Machine-learning estimates, not calculations

- orthorhombic Co2Si(100) on tetragonal TeO2(100): surrogate r2SCAN+rVV10 (remark: this method failed a lab check: work of separation) work of separation per unit area 1.75 J/m²
- tetragonal FePt(101) on orthorhombic Ru2Si(010): surrogate r2SCAN+rVV10 work of separation per unit area 3.79 J/m²